These calculated values have been blurred a little, so none is exact

m-HfO₂, strontium-for-hafnium substitution paired with a lutetium-for-hafnium substitution by approximate hybrid DFT (HSE06) (remark: the host may rearrange around Lu_Hf–Sr_Hf(+2); the host may rearrange around Sr_Hf(+2)) => pairing energy (positive if bound) for Fermi level at the host's own trapped hole's level 0.2 eV